Surrogate-model predictions

formula & method & remark & work of separation [J/m²] \\
\hline
LaSe (100) [Fm-3m]/RhSi (100) [P2_13] & ML-predicted r2SCAN+rVV10 & - & 1.99 \\
AgCoO2 (0001) [P6_3/mmc]/YTaO4 (001) [P2/c] & ML-predicted r2SCAN+rVV10 & - & 1.05 \\
TaB2 (10-12) [P6/mmm]/Ca (100) [Fm-3m] & ML-predicted r2SCAN+rVV10 & - & 2.44 \\
Ni3N (0001) [P6_322]/Sm (0001) [P6_3/mmc] & ML-predicted r2SCAN+rVV10 & - & 3.91 \\
Pnma Ru4Si3(010) on R-3c InF3(01-12) & ML-predicted r2SCAN+rVV10 & this method failed a lab check: work of separation & 1 \\
Pt (100) [Fm-3m]/Pd4S (110) [P-42_1c] & ML-predicted r2SCAN+rVV10 & - & 3.93 \\
Sr3P2O8 (0001) [R-3m]/CaMg2Sb2 (0001) [P-3m1] & ML-predicted r2SCAN+rVV10 & - & 0.76 \\
ZnWO4 (110) [P2/c]/K2PtS2 (001) [Immm] & ML-predicted r2SCAN+rVV10 & - & 0.68 \\
film of Ir (111) on YB-terminated YB2 (11−21) & ML-predicted r2SCAN+rVV10 & this method has passed no lab check, and failed one on pairs that react & 4.56 \\
Hf2N2S (0001) [P-3m1]/CaTe (100) [Fm-3m] & ML-predicted r2SCAN+rVV10 & - & 0.55 \\
TaMoN (001) [P4/nmm]/Cs2GeF6 (110) [Fm-3m] & ML-predicted r2SCAN+rVV10 & this method failed a lab check: work of separation & 0.7 \\
Pm-3m FeCo(110) on P63/mmc Cd(0001) & ML-predicted r2SCAN+rVV10 & - & 2.24 \\
Cr3C2 (100) [Pnma]/RhTe (10-10) [P6_3/mmc] & ML-predicted r2SCAN+rVV10 & - & 2.61 \\
HoRh (111) [Pm-3m]/Ag2BaGeS4 (110) [I-42m] & ML-predicted r2SCAN+rVV10 & this method failed a lab check: work of separation & 2.39 \\
Pb (111) [Fm-3m]/ThN (100) [Fm-3m] & ML-predicted r2SCAN+rVV10 & - & 1.33 \\
WN (10-10) [P-6m2]/NdPt2 (111) [Fd-3m] & ML-predicted r2SCAN+rVV10 & - & 2.4 \\
P63/mmc Nb2GaC(10-10) on P63/mmc Nb2AlC(10-10) & ML-predicted r2SCAN+rVV10 & - & 4.68 \\
ScPt3 (111) [Pm-3m]/Cu (111) [Fm-3m] & ML-predicted r2SCAN+rVV10 & - & 3.52 \\
NbAs (101) [I4_1md]/RuAs2 (010) [Pnnm] & ML-predicted r2SCAN+rVV10 & this method failed a lab check: work of separation & 1.95 \\
HfN (100) [Fm-3m]/SrTe (100) [Fm-3m] & ML-predicted r2SCAN+rVV10 & this method failed a lab check: work of separation & 0.69 \\
Cu (110) [Fm-3m]/K3Sb (0001) [P6_3/mmc] & ML-predicted r2SCAN+rVV10 & this method failed a lab check: work of separation & 0.88 \\
Sr3SnO (100) [Pm-3m]/Ni2Si (001) [Pnma] & ML-predicted r2SCAN+rVV10 & - & 2.13 \\
RuAl (111) [Pm-3m]/Os (10-11) [P6_3/mmc] & ML-predicted r2SCAN+rVV10 & - & 5.2 \\
Pd4Se (100) [P-42_1c]/Sr2ZnN2 (001) [I4/mmm] & ML-predicted r2SCAN+rVV10 & this method failed a lab check: work of separation & 1.97 \\
Pm-3m ScPt3(100) on I41/amd YSi2(001) & ML-predicted r2SCAN+rVV10 & - & 5.29 \\
film of Ti (0001) on MoSi2 (001) & ML-predicted r2SCAN+rVV10 & this method has passed no lab check, and failed one on pairs that react & 4.63 \\
Nb2Se3 (10-1) [P2_1/m]/ScPd3 (110) [Pm-3m] & ML-predicted r2SCAN+rVV10 & - & 1.61 \\
V3B4 (001) [Immm]/Li (111) [Im-3m] & ML-predicted r2SCAN+rVV10 & - & 2.25 \\
Pm-3m TbHg(100) on P63/mmc Lu(10-10) & ML-predicted r2SCAN+rVV10 & - & 2.44 \\
film of Cu (001) on CaO (001) & ML-predicted r2SCAN+rVV10 & this method failed a lab check: a work of adhesion's change between two substrates & 0.89 \\
Zr3Al3C5 (0001) [P6_3/mmc]/Pr2O2S (0001) [P-3m1] & ML-predicted r2SCAN+rVV10 & this method failed a lab check: work of separation & 1.47 \\
Fd-3m ZrMo2(110) on R-3c Ga2O3(01-12) & ML-predicted r2SCAN+rVV10 & this method failed a lab check: work of separation & 3.01 \\